Surrogate-model predictions.

ML-r²SCAN gives a crystalline Mo₃Ni/a-Al₂O₃ stack, with 4.5 O/nm² at the interface (remark: a learned potential made the glass) an unrelaxed interfacial separation energy per unit area of 1.97 J/m2.
ML-r²SCAN predicts that AuAl₂ deposited on ZnO(000-1) has a specific interfacial energy of -2.25 J/m2.
ML-r2SCAN+rVV10 predicts that melt-quenched amorphous Ge₀.₃₉Te₀.₂₃Si₀.₂₂Ga₀.₁₆ (remark: a learned potential made the glass) has a density of 4.94 g/cc.
ML-r2SCAN+rVV10 with HSE06 band edges predicts that the selenium self-interstitial (Seᵢ) in Mg₃BeSe₄ in #215 (remark: further charges may be stable) has a (+1/0) CTL above the VBM of 0.60 eV.
ML-r²SCAN predicts that Au2ZnSiSe4 in I-4 (at 300 K) has a lattice contribution to thermal conductivity in the isotopically pure limit of 0.35 W m-1 K-1.
ML-r²SCAN gives Cu₃InTe₄ in #121 a shear elastic modulus of 14.0 GPa.
ML-r²SCAN gives GeB2 in I-4m2 a r2SCAN high-frequency relative permittivity of 10.8.
ML-r2SCAN+rVV10 predicts that Cs₅TiO in #11 has a predicted electronic band gap of 0.00 eV.
ML-PBEsol predicts that Ni₂Be₂Ga in #139 has a ρ(300 K) of 8.8 μΩ-cm.
ML-HSE06+SOC predicts that the In₀.₅Al₀.₅As₀.₈₁₂₅P₀.₁₈₇₅/In₀.₁₂₅Al₀.₅Ga₀.₃₇₅Sb heterojunction on a (110) ZnTe substrate (remark: this method failed a lab check) has a ΔE_v (In₀.₅Al₀.₅As₀.₈₁₂₅P₀.₁₈₇₅ relative to In₀.₁₂₅Al₀.₅Ga₀.₃₇₅Sb) of -0.75 eV.
ML-r²SCAN predicts that Mg6AlGaN2 in P4mm has a predicted electronic band gap of 0.00 eV.
ML-r2SCAN with HSE06 band edges predicts that Rh₃Te₂ deposited on BAs(001) (remark: this method failed a lab check) has a φ_Bn of 1.51 eV.
ML-r²SCAN predicts that DyNi6Si4 in P-6m2 (remark: 4f levels left out) has a predicted electronic band gap of 0.00 eV.
ML-r2SCAN+D3 predicts that melt-quenched amorphous Sb₀.₄₉Ge₀.₃₉Te₀.₁₂ (remark: a learned potential made the glass) has a predicted bandgap without tail states of 1.00 eV.
ML-r2SCAN+U predicts that Cr(BF4)2 in C2/m (at 300 K) has a lattice contribution to thermal conductivity in the isotopically pure limit of 1.31 W m-1 K-1.
ML-HSE06 predicts that the (100) Ho₃Au₃Sb₄ surface in #220 (from the bulk band edges) (remark: 4f levels left out) has an E_vac − E_VBM of 4.80 eV.